Output of a DFT surrogate for known or invented materials

DySr2SbO6 (Fm-3m); ML-hybrid DFT (HSE06) (remark: 4f levels left out); predicted band gap E_g: 5.57 eV
ordered ZnTe0.2S0.8 (P21); ML-G0W0 with spin-orbit coupling; predicted band gap E_g: 3.08 eV
PaBaCsS4 (P21/m); ML-hybrid DFT (HSE06); predicted band gap E_g: 2.44 eV
InCdRbP2 (C2/m); ML-hybrid DFT (HSE06); predicted band gap E_g: 1.19 eV
Cd3Al2As2Se2S (Cm); ML-DD-r2SCANH with spin-orbit coupling; predicted band gap E_g: 2.13 eV
Ca2BiInS5 (Cmc21); an ML model of an optimally tuned hybrid with spin-orbit coupling; predicted band gap E_g: 2.39 eV
Cd4H4SeS3F4 (I222); ML-hybrid DFT (HSE06); predicted band gap E_g: 2.77 eV
MoBeSc3Sr3N17 (P21); ML-hybrid DFT (HSE06); predicted band gap E_g: 1.98 eV
ZnBiO2F (P4mm); ML-hybrid DFT (HSE06); predicted band gap E_g: 2.94 eV
GaYRb2Cl6 (R-3); ML-hybrid DFT (HSE06); predicted band gap E_g: 4.50 eV
RbCuBO3 (Cc); ML-hybrid DFT (HSE06); predicted band gap E_g: 3.72 eV
NaKSb2Se4 (P1); ML-hybrid DFT (HSE06); predicted band gap E_g: 1.73 eV
Sc12TeWSe6O4 (P3m1); ML-hybrid DFT (HSE06); predicted band gap E_g: 0.00 eV
GaCr3Se5 (C2/m); ML-hybrid DFT (HSE06); predicted band gap E_g: 0.84 eV
Al4Sc6Sr8Se23 (C2/c); ML-hybrid DFT (HSE06); predicted band gap E_g: 2.40 eV
Cs3Ce2NpTe6 (C2/m); ML-hybrid DFT (HSE06); predicted band gap E_g: 2.17 eV